Surrogate-model predictions

Pnma Ca2Si(100) on P213 RuSi(100) was studied in surrogate r²SCAN+rVV10, where its work of separation equals 2.24 J/m².

the Co2MnSi(110)/Cs(110) interface was studied in surrogate r²SCAN+rVV10, where its work of separation equals 0.98 J/m².

the Mg(0001)/SrMg2As2(0001) interface was studied in surrogate r²SCAN+rVV10 (remark: this method failed a lab check: work of separation), where its work of separation equals 0.65 J/m².

Within surrogate r²SCAN+rVV10, the Sr(10-10)/RbSmS2(10-14) interface (remark: this method failed a lab check: work of separation) is found to have a work of separation of 0.95 J/m².

Pm-3m NbIr3(110) on P-4m2 AlInP2(001) [zincblende (100)] was studied in surrogate r²SCAN+rVV10 (remark: this method failed a lab check: work of separation), where its work of separation equals 2.92 J/m².

the BiSe2(10-1)/Ba2PbO4(110) interface was studied in surrogate r²SCAN+rVV10, where its work of separation equals 0.82 J/m².

the WC(10-10)/V2C(110) interface was studied in surrogate r²SCAN+rVV10, where its work of separation equals 5.44 J/m².

P42/mnm MnO2(100) on R3c LiTaO3(11-20) was studied in surrogate r²SCAN+rVV10, where its work of separation equals 2.9 J/m².

Cmcm TaB(001) on Pnma CsPbBr3(010) was studied in surrogate r²SCAN+rVV10 (remark: this method failed a lab check: work of separation), where its work of separation equals 1.52 J/m².

Within surrogate r²SCAN+rVV10, the YPd3(111)/Ba2TiSi2O8(100) interface (remark: this method failed a lab check: work of separation) is found to have a work of separation of 1.12 J/m².

Within surrogate r²SCAN+rVV10, the SrTl(100)/NbAs(001) interface is found to have a work of separation of 2.68 J/m².

Pt(111) on Ga2O3(11−20) (corundum structure) was studied in surrogate r²SCAN+rVV10 (remark: this method failed a lab check: a work of adhesion's change between two substrates), where its work of separation equals 1.59 J/m².